crystal; space group; case; method; defect formation enthalpy ΔH_f [eV]
Ta₄AlC₃ MAX phase; -; neutral Ta monovacancy, tantalum-rich environment; ML-r2SCAN; 2.60
CaScAsO₅; P3₁, No. 144; neutral O monovacancy, oxygen-rich environment; ML-r2SCAN; 2.27
CuSrHfWO₆; F-43m, No. 216; neutral O monovacancy, oxygen-rich environment; ML-r2SCAN; 5.37
C₂₂H₂₄N₄NiO₈; P-1, No. 2; neutral C monovacancy, carbon-rich environment; ML-r²SCAN+rVV10; 0.50
ZrZn₃Ga₃Cu₃; Cmcm, No. 63; neutral Zn monovacancy, zinc-rich environment; ML-r2SCAN; 0.58
Zr₆AuBi₂; P-62m, No. 189; neutral Zr monovacancy, zirconium-rich environment; ML-r2SCAN; 2.12
MnZrSe3; R3c; neutral Zr vacancy, Zr-rich; ML-r²SCAN+rVV10; 5.86
MgTiN₂; I4₁/amd, No. 141; neutral N monovacancy, nitrogen-rich environment; ML-PBEsol; 1.88
Sm₄Pd₃Co₂; P2/m, No. 10; neutral Sm monovacancy, samarium-rich environment; ML-r2SCAN; 2.54
HfNbSn; I4/mmm, No. 139; neutral Nb monovacancy, niobium-rich environment; ML-r²SCAN+rVV10; 2.34
strontium magnesium fluoride (SrMgF₄); Cmc2₁, No. 36; neutral Mg monovacancy, magnesium-rich environment; ML-r²SCAN+U; 13.48
TlGd(BO₃)₂; R-3, No. 148; neutral O monovacancy, oxygen-rich environment; ML-HSE06; 3.58
Y₂Hf₇InCN; P3m1, No. 156; neutral Hf monovacancy, hafnium-rich environment; ML-r2SCAN; 2.46
InGa₃S₄; P3m1, No. 156; neutral S monovacancy, sulfur-rich environment; ML-r²SCAN+rVV10; 2.50
Sr₇Pd₄O₁₅; Pc, No. 7; neutral O monovacancy, oxygen-rich environment; ML-r2SCAN; 1.62
Sr2RuO5; C2/m; neutral O vacancy, O-rich; ML-r2SCAN; 1.51
Bi₃PO₇; C222₁, No. 20; neutral O monovacancy, oxygen-rich environment; ML-r2SCAN; 3.23
ZrAlReSi₃; P4mm, No. 99; neutral Re monovacancy, rhenium-rich environment; ML-r2SCAN; 2.77
Rh₆Ir₅; Immm, No. 71; neutral Rh monovacancy, rhodium-rich environment; ML-r2SCAN; 1.81
La₂Pd₂Bi; P4/mbm, No. 127; neutral La monovacancy, lanthanum-rich environment; ML-r2SCAN; 3.27
BiO2; C2/c; neutral O vacancy, O-rich; ML-r²SCAN+rVV10; 1.39
Rb₃NSeO₃; R3c, No. 161; neutral O monovacancy, oxygen-rich environment; ML-r2SCAN; 1.75
Mn₁₄CdCo; P4/mmm, No. 123; neutral Co monovacancy, cobalt-rich environment; ML-r2SCAN; 1.66
KLiTl4Zn2F10; P-1; neutral Tl vacancy, Tl-rich; ML-r2SCAN; 2.94